Machine-learning estimates, not calculations

ML-estimated r²SCAN+rVV10 gives a film of hexagonal Nb2GaC(10-10) on tetragonal MgH2(100) (remark: this method failed a lab check: work of separation) a work of separation per unit area of 1.28 J m⁻².